Estimates, from a fitted model

# ML-estimated c lattice parameter [ångströms]; ML-estimated Young's modulus [gigapascals]; ML-estimated enthalpy of formation from the elements [eV/atom]
Nd3Ta3Zn2O14 (space group R-3m) = 15.13 177 -3.18
Yb5Al17Ir4Si6 (space group P4/mmm, #123) = 8.22 157 -0.69
Gd3Nb3Co2O14 (space group R-3m, #166) = 13.41 172 -2.97
Co2S3 (space group R-3c) = 11.11 159 -0.52
TmP2La3 (space group P6/mmm, #191) = 13.13 90 -1.21
NdCrAsS (space group P4/nmm, #129) = 9.72 86 -1.33
Br4PbSn3 (space group I4/mcm, #140) = 13.71 25.0 -0.71
Ti6LiO (space group P-31c, #163) = 5.41 142 -0.76
Sr2CaTi16 (space group R3m, #160) = 9.04 85 0.03
K3W2Br9 (space group P6_3/m, #176) = 10.87 18.1 -1.24
ZnHCl (space group P4/nmm, #129) = 7.77 25.2 -0.72
Sb3As (space group R-3m, #166) = 15.43 65 -0.04
Zr2Hg (space group I4/mmm, #139) = 11.76 120 -0.23
RbK2YbP2O8 (space group P-3m1, #164) = 8.39 82 -2.89
Rb1.48Mg1.49Ti6.51O16 (space group I4/m) = 8.43 170 -3.18
P2IrRh2 (space group P4/nmm, #129) = 5.67 223 -0.69
Na4SnSe4O16 (space group I4_1/a, #88) = 13.10 42.8 -1.30
KFeAs2H2O6 (space group I-42d) = 9.98 46.4 -1.44
NdCo3H3O6 (space group P6_3/m, #176) = 5.31 101 -1.71
SrZnSbF (space group P4/nmm, #129) = 9.15 48.0 -1.90
KNiI3 (space group P6_3/mmc, #194) = 8.55 18.8 -0.84
ErCuZr2 (space group P4/nmm, #129) = 8.15 91 -0.15
Nb2Ge0.84As0.16C (space group P6_3/mmc, #194) = 14.56 283 -0.62
NiAu3 (space group P6_3/mcm, #193) = 5.50 106 0.04
Ag2CdSnTe4 (space group I-42m, #121) = 12.77 37.3 -0.23
Ba3Nd2O5H2 (space group I4/mmm, #139) = 17.27 98 -2.69
DyCo4Tl (space group P6/mmm, #191) = 4.123 121 -0.15
NdAl0.8475Co0.2825Ge0.88 (space group I4_1md, #109) = 9.76 116 -0.78
BaCaFe4S8 (space group P-31m, #162) = 7.50 47.1 -1.07
MgCu3BrO6F (space group P63/mmc) = 10.36 67 -1.04
As6Ni3Au (space group R-3m, #166) = 13.85 131 -0.21
Hf2FeCo5Si2 (space group P4/mbm, #127) = 5.12 248 -0.61